# Properties predicted by machine learning

Compound, Space group, Case, Method, Remark, Result
amorphous Nb53Zr22In18Al7 oxide, -, -, ML-r²SCAN, a learned potential made the glass, zero-frequency dielectric constant 21
glassy P27Te61S12, -, -, ML-r²SCAN with HSE06's shift, a learned potential made the glass; this method failed a lab check, predicted Tauc bandgap E_g 0.7 eV
HfCdCl6, P-31c, (0001)-oriented surface, ML-r²SCAN+rVV10, -, surface energy 0.1 J/m²
bilayer of PbO, -, -, ML-r²SCAN+rVV10, this method failed a lab check, work of separation W_sep 0.35 J/m²
glassy (Ta2O5)0.73(ZrO2)0.198(In2O3)0.072, -, -, ML-r²SCAN+rVV10, a learned potential made the glass, density 7.3 g/cc
"Hf4CuSi4 contact to Si (110), with segregated Ba", -, -, ML-r²SCAN with HSE06 band edges, this method failed a lab check, n-type Schottky barrier height 0.3 eV
TiAl(101) on Li2O(111) (antifluorite structure), -, -, ML-r²SCAN+rVV10, this method failed a lab check, W_sep 0.5 J/m²
AlP0.625Sb0.375/GaAs0.5P0.375Sb0.125 on Al0.375Ga0.625As(001), -, -, ML-HSE06 + SOC, this method failed a lab check, conduction band discontinuity ΔE_c (positive if higher in GaAs0.5P0.375Sb0.125) 0.2 eV